Estimates for ideal, clean interfaces

With estimated r2SCAN+rVV10, we obtain for a film of TbMg(111) on Ta2N(11-2-1) a work of separation of 2.9 J/m².

Calculations on a film of Co2Al9(001) on CsAu(100) with estimated r2SCAN+rVV10 (remark: this method failed a lab check: work of separation) yield a work of separation of 1.4 J/m².

With estimated r2SCAN+rVV10, we obtain for a film of Ni2Si(100) on ThTe(110) a work of separation of 2.9 J/m².

With estimated r2SCAN+rVV10, we obtain for a film of Mg(0001) on HfN(100) a work of separation of 1.3 J/m².